Compound & Symmetry & Theory & Bulk modulus [GPa] \\
\hline
CeRhSi₃ & Pmm2 & ML-DFT-r2SCAN & 120 \\